The numbers that follow are not calculations or measurements: all are machine-learned estimates of what the specified method would give. Some random noise has been added.

For the segregation energy per atom (most stable interface position minus a position inside the semiconductor) for the Zn_i defect at the junction of Yb and Si (111) (remark: an idealized interface), the ML-predicted r2SCAN value is -2.7 eV.
For the scandium interstitial where LaRh₂ (relaxed from COD 1539384) meets SiGe (001) (remark: an idealized interface), the dopant segregation energy (positive if the dopant prefers the semiconductor interior to every interface site) expected from ML-predicted r2SCAN is -2.3 eV.
Q: What is the ML-predicted r2SCAN bulk-to-interface transfer energy (dopant energy at the best interface site minus that in the semiconductor) for an interstitial carbon atom located at the Si (001)/Au₃Cu boundary (remark: an idealized interface)? A: -1.01 eV.
ML-predicted r2SCAN puts the bulk-to-interface segregation energy for an extra carbon atom between lattice sites where YGa₆ meets SiGe (001) (remark: an idealized interface) at about -1.94 eV.
Within ML-predicted r2SCAN, the dopant segregation energy for phosphorus at a site normally held by Si at the interface of Si (001) with an overlayer of TiGa₃ (relaxed from COD 1533859) (remark: an idealized interface) comes to about -1.1 eV.
ML-predicted r2SCAN | the palladium interstitial at the interface of a-Al₀.₆Ti₀.₄O₁.₇ on Si (001) (remark: an idealized interface; a learned potential made the glass) | segregation energy (final minus initial energy as the dopant leaves the semiconductor interior for the best interface site) | -0.4 eV
In the ML-predicted r2SCAN description of phosphorus occupying one Ge site sitting between the In film and the Ge (111) surface (remark: an idealized interface), the segregation energy (best interface site versus semiconductor bulk, negative values favour pile-up) is -1.0 eV.
